Values estimated by a neural network for possibly hypothetical materials (not first-principles results):

ML-DFT-HSE06 run on LiRbS in Pnma, (102) surface plane, from the bulk band edges finished: E_vac − E_VBM = 4.11 eV
ML-DFT-r2SCAN run on Lu2O4Zn in C2/m, (110) surface plane, from the bulk band edges finished: E_vac − E_VBM = 5.67 eV
ML-DFT-r2SCAN run on F12Rb6V in R-3, (11-20) surface plane, from the bulk band edges finished: E_vac − E_VBM = 5.92 eV
ML-DFT-HSE06 run on C3Ge6Rb6S9Te8 in C2/c, (110) surface plane, from the bulk band edges finished: E_vac − E_VBM = 5.03 eV